These calculated values have been blurred a little, so none is exact

Within approximate HSE06, N on Si's site next to Te on Si's site in silicon is found to have a neutral-state association energy of 1.54 eV.
Within approximate HSE06, a complex of one Zn atom in place of a host Al atom and Cu at an interstitial site at nearest-neighbour separation in α-Al2O3 (remark: Zn_Al–Cu_i(+2) can rearrange into a lower defect; Zn_Al–Cu_i can rearrange into a lower defect) is found to have a binding energy (positive if they attract) (Zn_Al(0) + Cu_i(+2) → Zn_Al–Cu_i(+2)) of 1.83 eV.
Within approximate HSE06, a H interstitial next to an extra, interstitial H atom in A-La2O3 is found to have a binding energy, neutral complex from neutral partners of 3.98 eV.
C on the Si sublattice and the Si vacancy on neighbouring sites in 3C-SiC was studied in approximate HSE06 (remark: C_Si–v_Si can rearrange into a lower defect; v_Si can rearrange into a lower defect), where its complex binding energy, C_Si(0) + v_Si(0) → C_Si–v_Si(0) equals 0.24 eV.